| formula | theory | remark | predicted Tauc gap [eV] |
|---|---|---|---|
| amorphous Te$_{63}$Ga$_{37}$ | ML-r2SCAN with HSE06's shift | a learned potential made the glass; this method failed a lab check | 0.92 |
| amorphous As$_{31}$Sb$_{29}$Se$_{29}$Te$_{11}$ | ML-r2SCAN with HSE06's shift | a learned potential made the glass; this method failed a lab check | 0.84 |
| amorphous Al$_{2}$O$_{3}$-SiO$_{2}$-TeO$_{2}$ (molar ratio 37.9:49.7:12.4) | ML-r2SCAN with HSE06's shift | a learned potential made the glass; this method failed a lab check | 4.93 |
| amorphous Se$_{92}$Te$_{4}$Ge$_{4}$ | ML-r2SCAN with HSE06's shift | a learned potential made the glass; this method failed a lab check | 1.41 |
| amorphous WO$_{3}$-GeO$_{2}$ (molar ratio 92:8) | ML-r2SCAN with HSE06's shift | a learned potential made the glass; this method failed a lab check | 3.97 |
| amorphous Al$_{2}$O$_{3}$-Sc$_{2}$O$_{3}$ (27 mol% Sc$_{2}$O$_{3}$, balance Al$_{2}$O$_{3}$) | ML-r2SCAN with HSE06's shift | a learned potential made the glass; this method failed a lab check | 5.89 |
| amorphous Ge12As13Te64Se11 | ML-r2SCAN with HSE06's shift | a learned potential made the glass; this method failed a lab check | 0.70 |
| amorphous Al$_{2}$O$_{3}$-La$_{2}$O$_{3}$-HfO$_{2}$-TiO$_{2}$ (molar ratio 43:22.3:23.1:11.6) | ML-r2SCAN with HSE06's shift | a learned potential made the glass; this method failed a lab check | 4.71 |